Approximate values: calculated results with some random noise added.

Evaluating the conduction offset (film less substrate) for cubic HfPdSn(110) covered by tetragonal CdSnAs2(101) with approximate r2SCAN+rVV10 with HSE06 band edges gives -0.6 eV.
Note that the approximate r2SCAN+rVV10 with HSE06 band edges conduction offset (film less substrate) for P63/mmc CaIn2P2(0001) on Fm-3m CeO2(111) is about 0.42 eV.
The conduction offset (film less substrate) that approximate r2SCAN+rVV10 with HSE06 band edges assigns to tetragonal CdZnTe2(100) [zincblende (110)] covered by tetragonal Ba2ZrO4(110) is 1.45 eV.
Q: What is the approximate r2SCAN+rVV10 with HSE06 band edges conduction offset (film less substrate) for rhombohedral Sb2Te3(0001) covered by orthorhombic Bi2O2S(110)? A: about 0.7 eV.
The approximate r2SCAN+rVV10 with HSE06 band edges functional places the conduction offset (film less substrate) for F-43m GaAs(100) on F-43m BN(100) at -1.84 eV.
If you need the conduction offset (film less substrate) for cubic ZnSe(110) covered by hexagonal MoS2(0001), approximate r2SCAN+rVV10 with HSE06 band edges gives -0.7 eV.
The table lists the approximate r2SCAN+rVV10 with HSE06 band edges conduction offset (film less substrate) for trigonal SrSb2O6(11-20) covered by trigonal HfS2(0001) as about -1.23 eV.
